ML-DFT (r2SCAN) predicts that ErBi on GaP(110) has an interface energy of 0.28 J/m².
ML-DFT (r2SCAN) gives In2AsP(001) with a W2B overlayer an interface energy of 1.66 J/m².
ML-DFT (r2SCAN) predicts that ScAs on Si(110), with segregated B has an interface energy of 1.17 J/m².
ML-DFT (r2SCAN) predicts that ScPt3 on H-terminated diamond(111) has an interface energy of 0.65 J/m².
ML-DFT (r2SCAN) gives InAs(110) with a HfMo2 overlayer an interface energy of 0.45 J/m².
ML-DFT (r2SCAN) predicts that CaMg2 on AlGaN2(000-1) has an interface energy of 0.43 J/m².
ML-DFT (r2SCAN) gives SiGe(110) with a NiGa overlayer an interface energy of 0.73 J/m².
ML-DFT (r2SCAN) predicts that Ga2AsP(110) with a HfC overlayer has an interface energy of 0.73 J/m².
ML-DFT (r2SCAN) gives c-BN(110) with a Ta5Sb4 overlayer an interface energy of 3.71 J/m².
ML-DFT (r2SCAN) predicts that β-Ga2O3(-201) with a PdAs2 overlayer has an interface energy of 1.63 J/m².
ML-DFT (r2SCAN) predicts that AlP(001) with an YSb overlayer has an interface energy of 0.63 J/m².
ML-DFT (r2SCAN) predicts that β-Ga2O3(010) with a V2C overlayer has an interface energy of 1.48 J/m².
ML-DFT (r2SCAN) predicts that TiP on β-Ga2O3(001) has an interface energy of -0.38 J/m².
ML-DFT (r2SCAN) predicts that InGaP2(110) with a Gd3Si5 overlayer has an interface energy of -0.22 J/m².
ML-DFT (r2SCAN) predicts that AlGaAs2(001) with a PtSn2 overlayer has an interface energy of 0.82 J/m².
ML-DFT (r2SCAN) gives InP(001) with a LaTe overlayer an interface energy of -0.04 J/m².
ML-DFT (r2SCAN) gives AlGaN2(10-10) with a Pd overlayer an interface energy of 1.35 J/m².
ML-DFT (r2SCAN) predicts that WGe2 on AlGaAs2(001) has an interface energy of 1.37 J/m².
ML-DFT (r2SCAN) predicts that 3C-SiC(001) with a Pd2Ge overlayer has an interface energy of 1.39 J/m².
ML-DFT (r2SCAN) predicts that MoN on 6H-SiC(0001) has an interface energy of -2.72 J/m².
ML-DFT (r2SCAN) gives PdH on O-terminated diamond(001) an interface energy of -2.23 J/m².
ML-DFT (r2SCAN) gives AlGaSb2(110) with a Nb3Au2 overlayer an interface energy of 0.65 J/m².
ML-DFT (r2SCAN) predicts that AlGaN2(10-10) with an InBi overlayer has an interface energy of 1.69 J/m².
ML-DFT (r2SCAN) gives VB on ZnSe(001) an interface energy of 2.24 J/m².